{"compound": "AuZn(100) [Pm3̄m]/Ag₂ZnSnS₄(103) [I4̄2m] contact", "method": "ML-r2SCAN+rVV10 with HSE06 band edges", "remark": "this method failed a lab check", "Ec − EF at the interface [eV]": 0.41}
{"compound": "AuZn(110) [Pm3̄m]/CdSnP₂(110) [I4̄2d] contact", "method": "ML-r2SCAN+rVV10 with HSE06 band edges", "remark": "this method failed a lab check", "Ec − EF at the interface [eV]": 0.27}
{"compound": "Pt(110) [Fm3̄m]/RbDyO₂(101̄4) [R3̄m] contact", "method": "ML-r2SCAN+rVV10 with HSE06 band edges", "remark": "this method failed a lab check; 4f levels left out", "Ec − EF at the interface [eV]": 2.41}
{"compound": "V₃Sb(100) [Pm3̄n]/NaCl(100) [Fm3̄m] contact", "method": "ML-r2SCAN+rVV10 with HSE06 band edges", "remark": "this method failed a lab check", "Ec − EF at the interface [eV]": 1.53}
{"compound": "LaGa₂(0001) [P6/mmm]/NaHoS₂(101̄4) [R3̄m] contact, fit 3", "method": "ML-r2SCAN+rVV10 with HSE06 band edges", "remark": "this method failed a lab check; 4f levels left out", "Ec − EF at the interface [eV]": 0.28}
{"compound": "YZn(110) [Pm3̄m]/Cu₃VSe₄(110) [P4̄3m] contact", "method": "ML-r2SCAN+rVV10 with HSE06 band edges", "remark": "this method failed a lab check", "Ec − EF at the interface [eV]": 0.47}
{"compound": "Pnma PdSi(011) on P3121 Te(10-10), fit 2", "method": "ML-r2SCAN+rVV10 with HSE06 band edges", "remark": "this method failed a lab check", "Ec − EF at the interface [eV]": 0.27}
{"compound": "Cu(100) [Fm3̄m]/SrCu₂O₂(100) [I4₁/amd] contact", "method": "ML-r2SCAN+rVV10 with HSE06 band edges", "remark": "this method failed a lab check", "Ec − EF at the interface [eV]": 1.60}
{"compound": "TaS₂(0001) [P6₃/mmc]/WO₃(001) [P4/nmm] contact", "method": "ML-r2SCAN+rVV10 with HSE06 band edges", "remark": "this method failed a lab check", "Ec − EF at the interface [eV]": -0.10}
{"compound": "P42/mnm MoO2(100) on Pnma Cs2S(001)", "method": "ML-r2SCAN+rVV10 with HSE06 band edges", "remark": "this method failed a lab check", "Ec − EF at the interface [eV]": 2.61}
{"compound": "P63/mmc NbSe2(0001) on Cmcm BaPdS2(110)", "method": "ML-r2SCAN+rVV10 with HSE06 band edges", "remark": "this method failed a lab check", "Ec − EF at the interface [eV]": 0.66}
{"compound": "Pm-3m PdCu3(100) on F-43m ZnSe(100)", "method": "ML-r2SCAN+rVV10 with HSE06 band edges", "remark": "this method failed a lab check", "Ec − EF at the interface [eV]": 1.34}
{"compound": "R-3m Bi(0001) on Cmc21 Ca3Ti2O7(100)", "method": "ML-r2SCAN+rVV10 with HSE06 band edges", "remark": "this method failed a lab check", "Ec − EF at the interface [eV]": 2.00}
{"compound": "Pd₅B₂(201) [C2/c]/ZrO₂(001) [P4₂/nmc] contact, fit 2", "method": "ML-r2SCAN+rVV10 with HSE06 band edges", "remark": "this method failed a lab check", "Ec − EF at the interface [eV]": 1.30}
{"compound": "Bi(0001) [R3̄m]/PdS(110) [P4₂/m] contact", "method": "ML-r2SCAN+rVV10 with HSE06 band edges", "remark": "this method failed a lab check", "Ec − EF at the interface [eV]": -0.17}
{"compound": "ZrGe₂(010) [Cmcm]/AlGaN₂(100) [Pmc2₁] [wurtzite (11-20)] contact", "method": "ML-r2SCAN+rVV10 with HSE06 band edges", "remark": "this method failed a lab check", "Ec − EF at the interface [eV]": 1.63}
{"compound": "P63/mmc Nb4AlC3(0001) on Fd-3m C(110), fit 2", "method": "ML-r2SCAN+rVV10 with HSE06 band edges", "remark": "this method failed a lab check", "Ec − EF at the interface [eV]": 4.45}
{"compound": "Cmcm ZrTe5(021) on P42/mnm GeO2(100)", "method": "ML-r2SCAN+rVV10 with HSE06 band edges", "remark": "this method failed a lab check", "Ec − EF at the interface [eV]": -0.04}
{"compound": "Pd(100) [Fm3̄m]/SrNb₂O₆(101) [P2₁/c] contact", "method": "ML-r2SCAN+rVV10 with HSE06 band edges", "remark": "this method failed a lab check", "Ec − EF at the interface [eV]": 1.02}
{"compound": "ScAs(100) [Fm3̄m]/MgBe₂N₂(0001) [P3̄m1] contact, fit 4", "method": "ML-r2SCAN+rVV10 with HSE06 band edges", "remark": "this method failed a lab check", "Ec − EF at the interface [eV]": 3.80}
{"compound": "ScSe(100) [Fm3̄m]/HfSiO₄(101) [I4₁/amd] contact", "method": "ML-r2SCAN+rVV10 with HSE06 band edges", "remark": "this method failed a lab check", "Ec − EF at the interface [eV]": 2.47}
{"compound": "PrMg₂(100) [Fd3̄m]/GaN(111)A [F4̄3m] contact", "method": "ML-r2SCAN+rVV10 with HSE06 band edges", "remark": "this method failed a lab check; 4f levels left out", "Ec − EF at the interface [eV]": 0.89}
{"compound": "Ni₃Se₂(011̄2) [R32]/PbClF(001) [P4/nmm] contact", "method": "ML-r2SCAN+rVV10 with HSE06 band edges", "remark": "this method failed a lab check", "Ec − EF at the interface [eV]": 1.03}
{"compound": "ZrB₁₂(110) [Fm3̄m]/ZnGa₂O₄(110) [Fd3̄m] contact", "method": "ML-r2SCAN+rVV10 with HSE06 band edges", "remark": "this method failed a lab check", "Ec − EF at the interface [eV]": 0.68}